# Neural-network predictions for possibly hypothetical materials (not simulated directly)

- Te-doped Al at 500 K: ML-r²SCAN ΔG_seg at grain boundaries -1.09 eV
- Rh in Cu at 550 K: ML-r²SCAN ΔG_seg at grain boundaries -0.13 eV
- Se solute in hcp Co at 750 K: ML-r²SCAN ΔG_seg at grain boundaries -0.70 eV
- Tl in W at 850 K: ML-r²SCAN ΔG_seg at grain boundaries -1.85 eV